According to ML-r2SCAN, Cu₂BiF₆ (Pmn2₁, #31) (remark: without LO-TO splitting) has a highest optical phonon frequency at Γ of 465 1/cm.